{"compound": "Ba(110) on Ga2O3(010) (β-gallia structure)", "method": "ML-r²SCAN+rVV10", "remark": "this method failed a lab check", "ideal work of separation (W_sep) [J/m²]": 2.22}
{"compound": "Rh (111) on a WB (110) substrate", "method": "ML-r²SCAN+rVV10", "remark": "this method failed a lab check", "ideal work of separation (W_sep) [J/m²]": 4.64}